Surrogate-model predictions

With ML-predicted r2SCAN+rVV10, we obtain for the Im-3m Ta (100)/I4/mcm Nb5Si3 (100) interface a work of separation of 4.44 J/m².
With ML-predicted r2SCAN+rVV10, we obtain for the Fm-3m LaS (100)/P4/mmm FePd (101) interface a work of separation of 1.97 J/m².
Calculations on the Fm-3m Rh (111)/P6_3/mmc Sr (10-11) interface with ML-predicted r2SCAN+rVV10 yield a work of separation of 2.69 J/m².
With ML-predicted r2SCAN+rVV10, we obtain for the C2/m TaTe2 (20-1)/Pm-3n Nb3Sn (111) interface a work of separation of 2.06 J/m².